Estimates, from a fitted model

Columns: ML-estimated melting temperature [kelvins]; ML-estimated thermal conductivity [W/(cm K)]; ML-estimated bulk modulus K [GPa]; ML-estimated θ_D [kelvin]; ML-estimated atomic volume Ω [Å³/atom]
In0.1Ga0.9As 1300 0.119 72 326 23.1
Zr5Sb4 2100 0.067 110 295 22.1
BiLi3Se3 1000 0.0073 29 215 21.9
Pb2Ni2Ce 1300 0.140 80 190 21.1
MnK4H3F9 710 0.0131 32 307 14.11
GaNaCs2F6 (space group Fm-3m, #225) 1100 0.0141 36 270 16.99
ordered RbI1.5Cl3.5 430 0.0053 10 120 33.9
AuWCl7 440 0.0092 14 130 26.0
Mg2BaH6 1000 0.0393 40 429 12.44
CsLiO 910 0.0139 26 199 20.0
Mg2Ag 860 1.01 51 294 19.90
YCsO2 2000 0.0241 80 338 18.43
Rb1.73Cs0.27TeBr6 960 0.00431 15 128 35.3
CoLiNa2F6 960 0.0212 49 421 11.29
platinum dibromide (PtBr2) 680 0.0378 19 123 27.1
potassium hexabromotitanate (K2TiBr6) (space group Fm-3m, #225) 830 0.0061 15 147 31.1
F2 78 0.0233 4.0 157 15.15
Na3CF4 780 0.0206 32 364 13.31
MnZrSm2S6 (space group P2_1/c, #14) 1700 0.0123 71 291 21.5
K3NdH6 (space group Fm-3m) 980 0.0245 22 310 18.31
RhTi3 1600 0.103 150 254 15.68
Gd2In5Ni2 1300 0.152 79 233 21.1
Si2Ir 1800 0.440 200 307 15.04
Rh3Ge 1600 0.122 240 343 13.79
Tl2Sc 1200 0.179 62 177 23.5
promethium(III) sulfide (Pm2S3) 2000 0.0205 80 309 22.8
NaIn0.75Bi0.25 720 0.0174 27 175 27.3
Co2O 1500 0.186 160 363 10.38
LuTl9Te6 950 0.00440 28 118 32.2
SmRb3Cl6 1100 0.0082 16 160 35.6
hafnium monosulfide (HfS) 2500 0.227 150 342 17.12
Sb2Rh3SSe 1300 0.0378 110 258 18.45